Values estimated by a neural network for possibly hypothetical materials.

When amorphous Al-Si-O-N (cation ratio Al:Si = 76:24, N/(N+O) = 0.33) is calculated with an ML model of a learned potential, the density (d) is 2.92 g/cm³.